| Crystal | Method | Remark | Mass density ρ_m [g/cm^3] |
|---|---|---|---|
| amorphous Ta59Fe31Lu10 oxide | ML-r2SCAN+rVV10 | a learned potential made the glass | 7.36 |
| amorphous B41Si39Zn20 oxynitride with 24% N | ML-r2SCAN+rVV10 | a learned potential made the glass | 2.70 |
| amorphous Fe50Hf35Al15 oxide | ML-r2SCAN+rVV10 | a learned potential made the glass | 6.82 |
| amorphous Fe75Mo18C7 | ML-r2SCAN | a learned potential made the glass | 8.15 |
| amorphous Ge26Si58Se16 | ML-r2SCAN+rVV10 | a learned potential made the glass | 3.81 |
| amorphous Fe47B33Al20 | ML-r2SCAN | a learned potential made the glass | 5.79 |
| amorphous In0.62B0.38O0.913N0.391 | ML-r2SCAN+rVV10 | a learned potential made the glass | 5.59 |
| amorphous 60WO3–34HfO2–6ZrO2 (mol%) | ML-r2SCAN+rVV10 | a learned potential made the glass | 6.31 |
| amorphous 28.2Al2O3–46.5HfO2–12.7Ta2O5–12.7ZrO2 (mol%) | ML-r2SCAN+rVV10 | a learned potential made the glass | 6.78 |
| amorphous 45.2Al2O3–28.7B2O3–26.1SnO2 (mol%) | ML-r2SCAN+rVV10 | a learned potential made the glass | 3.54 |
| amorphous Y65Ti35 oxide | ML-r2SCAN+rVV10 | a learned potential made the glass | 4.81 |
| amorphous Hf0.58Zr0.42O0.8N0.8 | ML-r2SCAN+rVV10 | a learned potential made the glass | 8.19 |